# Values estimated by a neural network for possibly hypothetical materials (not simulated directly)

At the ML-r²SCAN level, the (101) surface of Hf3GeN2 [Pm] shows a surface formation energy of 1.71 J m⁻².
At the ML-r²SCAN with HSE06's shift level, amorphous Hf39Ti35La26 oxide (remark: a learned potential made the glass; this method failed a lab check) shows a predicted optical gap E$_{opt}$ from Tauc extrapolation of 4.45 eV.
At the ML-r²SCAN level, amorphous Al62N38 oxide (remark: a learned potential made the glass) shows a low-frequency dielectric constant of 7.9.
At the ML-r²SCAN with HSE06's shift level, S$_{55}$Ga$_{26}$Te$_{19}$ glass (remark: a learned potential made the glass; this method failed a lab check) shows a predicted optical gap E$_{opt}$ from Tauc extrapolation of 1.05 eV.